These calculated values have been blurred a little, so none is exact.

Approximate r²SCAN+rVV10 work of separation for a monoclinic Ti8Se3 (001)/cubic SiGe (110) junction (remark: this method failed a lab check: work of separation): 2.80 J/m².
Note that the approximate r2SCAN segregation energy (from the interior of Si) for the Ge/Si(110) heterostructure with an interfacial Ge or Si atom replaced by P (2D concentration of 0.8×10¹⁴ atoms per cm²) is 0.0 eV.
Approximate r²SCAN (Ansatz) segregation energy per defect for the Co Σ5(310) grain boundary with Si at interstitial site 1: -0.72 eV.
As for sample 1 of germanium contacted by amorphous Ti0.50Ge0.50 with the Ge atom at site 3 of plane 1 (adjacent to 2 Ti and 3 Ge) replaced by Se, the segregation energy from the bulk with approximate r²SCAN (VASP, relaxed) comes out at -1.56 eV.
At the approximate r2SCAN level, the segregation energy (from the interior of GaAs) for Ga- or In-site Be at the In0.5Ga0.5P-on-GaAs(001) interface (2D concentration of 0.78×10¹⁴ atoms per cm²) is about 0.0 eV.
Approximate r2SCAN binding energy (positive if they attract) (N_O(+2) + Si_Ga(+1) → N_O–Si_Ga(+3)) for a complex of nitrogen at the oxygen position and silicon at the gallium position (N_O–Si_Ga) in indium gallium zinc oxide (#10, compositionally ordered alloy) (remark: the host may rearrange around N_O(+2)): -0.51 eV.
For the vacancy formation energy of Si migration by the vacancy mechanism in Nb (Im-3m, bcc, on Nb's site, paired with a vacancy of Nb), approximate r2SCAN yields about 2.81 eV.
Our approximate PBE0 estimate of the transition level above valence band (+2/0) for a complex of carbon at the boron position and hydrogen in an interstitial position (C_B–H_i) in h-boron nitride is 2.34 eV.
The approximate r²SCAN (Ansatz, unrelaxed, k points: 2) segregation energy from the bulk for B for Ge in plane 2 (site 2, with 4 Ge as neighbours) at a contact of amorphous Ti0.50Ge0.50 on Ge, sample 1 is 0.17 eV.
For crystalline MoW on amorphous ZrO2 (remark: a learned potential made the glass), the unrelaxed work of separation expected from approximate r2SCAN is about 3.9 J/m².
In approximate HSE06 with spin–orbit coupling, the hole barrier from the first layer into the second associated with In0.75Ga0.25As/In0.25Al0.75P0.25Sb0.75 on GaSb(001) is -0.07 eV.
Note that the approximate r²SCAN+rVV10 with HSE06 band edges conduction offset (film less substrate) for P3121 GeO2(10-10) on I4/mmm Rb2HgO2(110) is about 0.5 eV.
